Estimated by a model fitted to DFT

## film of TaN(10$\bar{1}$1) (P$\bar{6}$m2) on LaPd$_{3}$(111) (Pm$\bar{3}$m)
surrogate r2SCAN+rVV10 results
separation work: 3.1 J/m^2

## P-6m2 GaSe(0001) on R-3 ScCl3(0001)
surrogate r2SCAN+rVV10 results
separation work: 0.2 J/m^2

## film of ScAl$_{3}$(110) (Pm$\bar{3}$m) on Al(110) (Fm$\bar{3}$m)
surrogate r2SCAN+rVV10 results
separation work: 2.8 J/m^2

## Im-3m W(111) on P-3m1 SrMg2As2(0001)
surrogate r2SCAN+rVV10 results
remark: this method failed a lab check: work of separation
separation work: 2.9 J/m^2